Estimates, from a fitted model

# ML-estimated Young's modulus [gigapascals]; ML-estimated thermal conductivity [W/(m K)]; ML-estimated atomic volume [Å³]; ML-estimated Debye temperature [kelvin]
SnPd5 intermetallic (R32): 140 38.0 15.43 264
Y4InN3: 190 18.4 17.60 434
Si0.037Ge0.703V0.21O2: 100 3.69 12.85 443
Y5Al12Fe4Co5Si6: 210 4.81 15.40 511
titanium scandium nitride Ti0.65Sc0.35N: 450 40.1 10.13 842
HfPd2Sb2Si: 110 8.1 19.31 237
Ni6Sn5 intermetallic: 150 28.8 16.04 320
LiSiAl6: 100 28.3 17.53 503